| Compound | Space group | Case | Theory | Remark | Result |
|---|---|---|---|---|---|
| (110)-oriented NiZnP$_{2}$ surface | Cmcm, No. 63 | - | ML-r²SCAN | - | work function Φ 4.7 eV |
| silicon oxide phosphate | R$\bar{3}$, No. 148 | B$_{\mathrm{Si}}$ defect | ML-r²SCAN with HSE06 band edges | further charges may be stable | charge-state transition level (-/0) referenced to the VBM 2.0 eV |
| RbBaYWO$_{6}$ | F$\bar{4}$3m, No. 216 | - | ML-r²SCAN | - | shear modulus 85 GPa |
| IrNb2 | Cmmm | - | ML-r²SCAN | - | free-carrier plasma frequency 5.3 eV |
| Cr$_{2}$GeO$_{5}$ | I4$_{1}$/amd, No. 141 | - | ML-PBEsol+U | - | ε(0) 10 |
| Rh (001)–LaInO$_{3}$ (010) interface | - | - | ML-r²SCAN+rVV10 with HSE06 band edges | - | Φ$_{Bn}$ 2.1 eV |
| (001)-oriented scandium nitride surface | Fm$\bar{3}$m, No. 225 | - | ML-r²SCAN | - | work function Φ 3.3 eV |
| a-Ge$_{53}$Se$_{47}$ | - | - | ML-r²SCAN+D3 | a learned potential made the glass | formation energy E$_{f}$ -0.1 eV per atom |
| Cs$_{3}$BaEu$_{4}$Mo$_{8}$O$_{32}$ | F222, No. 22 | - | ML-r²SCAN | - | estimated electronic band gap 0.0 eV |
| (10$\bar{1}$0)-oriented SSn$_{5}$ surface | P6/mmm, No. 191 | - | ML-r²SCAN | - | work function Φ 4.1 eV |
| C$_{8}$H$_{7}$N$_{3}$O$_{3}$S | P$\bar{1}$, No. 2 | - | ML-r²SCAN+rVV10 | - | estimated electronic band gap 2.5 eV |
| KCr2TiO8 | C2/m | - | ML-HSE | - | estimated electronic band gap 0.0 eV |
| Ho$_{5}$Ag$_{5}$Sn$_{2}$Ge$_{3}$ | I$\bar{4}$2m, No. 121 | - | ML-r²SCAN | - | K$_{0}$ 84 GPa |
| Mo$_{8}$Ti$_{8}$C$_{12}$F$_{9}$ | Pmn2$_{1}$, No. 31 | - | ML-r²SCAN | - | formation energy per atom -1.4 eV per atom |
| magnesium orthotellurate | P2$_{1}$/c, No. 14 | - | ML-HSE | without LO-TO splitting | top zone-centre optical mode 771 1/cm |
| Ba$_{2}$GaNbO$_{6}$ | P$\bar{3}$m1, No. 164 | - | ML-r²SCAN | - | effective mass of holes 2.5 m_e |